tetragonal Au4HfMg3 (No. 123) | ML-r²SCAN | ε2^inter(0.75 eV) 56
trigonal Mg5LaP4 (No. 164) | ML-r²SCAN | ε2^inter(0.75 eV) 1.43
CaYRhSi (Amm2) | ML-r²SCAN | ε2^inter(0.75 eV) 32.4
monoclinic Al3Co4Mo2 (No. 12) | ML-r²SCAN | ε2^inter(0.75 eV) 34.4